Surrogate-model predictions for possibly hypothetical materials

When Fe2Sc2OF10 in Fmmm is calculated with ML-r2SCAN+U, the formation energy per atom is -3.38 eV per atom.
We ran ML-r2SCAN with HSE06 band edges on Mo_Ta in Li2TaNbO6 in R3 (in the growth that favours it most) (remark: further charges may be stable) and found that its midgap formation energy is -0.58 eV.
We ran ML-r2SCAN+rVV10 on a Cd (0001)/MoO2 (010) stack (remark: this method failed a lab check) and found that its separation work is 0.62 J m-2.
We ran ML-r2SCAN+rVV10 on amorphous Co65Zr24In11 oxide (remark: a learned potential made the glass) and found that its ΔE_f is -2.30 eV per atom.
When a Mg (0001)/NaF (110) stack is calculated with ML-r2SCAN+rVV10 (remark: this method failed a lab check), the separation work is 0.55 J m-2.
We ran ML-DFT-r2SCAN on Zn and Cu on each other's sites in Cu3Zn in Pm-3m (charge: 0) and found that its total energy change on exchanging the positions of two nearby atoms is 0.16 eV.
When amorphous carbon-hydrogen (80 at.% C and 20 at.% H, ρ = 1.867 g/cm³) is calculated with ML-r2SCAN+rVV10 (remark: a learned potential made the glass), the elastic modulus (E) is 160 GPa.
When amorphous La0.53Y0.3Ta0.17 alloy is calculated with ML-DFT-r2SCAN (remark: a learned potential made the glass), the mass density (ρ) is 6.75 g cm⁻³.